Estimates for ideal, clean interfaces

Task: estimate the ML-r²SCAN+rVV10 result for Fd-3m ZrW2(110)/Cmcm Gd3NbO7(100) (remark: this method failed a lab check: work of separation).
Answer: work of separation W_sep 2.72 J/m²

Q: What does ML-r²SCAN+rVV10 give for Fd-3m LiGa(110) on Fm-3m LiI(100) (remark: this method failed a lab check: work of separation)?
A: The work of separation W_sep is 0.36 J/m².

Q: What does ML-r²SCAN+rVV10 give for Fd-3m LiGa(110)/I4/mmm La2O2Te(103) (remark: this method failed a lab check: work of separation)?
A: The work of separation W_sep is 0.73 J/m².

Task: estimate the ML-r²SCAN+rVV10 result for Fd-3m Y2Ti2O7(100) on Fm-3m SrO(100).
Answer: work of separation W_sep 1.27 J/m²